Estimated by a model fitted to DFT

ML-estimated HSE06 gives the 1NN complex of the As-on-O substitution with N at a site normally held by O in monoclinic HfO2 an energy lowering upon pairing, As_O(+3) + N_O(-1) → As_O–N_O(+2) of 2.58 eV.